| Formula | Space group | Case | Theory | Remark | Result |
|---|---|---|---|---|---|
| Hf₃P₈U₄ | R3̄m | (112̄0) facet | ML-BEEF-vdW, on RPBE's structures | - | ΔE_ads of O* (DFT, BEEF-vdW) -2.01 eV |
| body-centered tetragonal Pa (110) contact to orthorhombic Si₂N₂O (010) | - | - | ML-r2SCAN+rVV10 with HSE06 band edges | this method failed a lab check | electron barrier height 3.40 eV |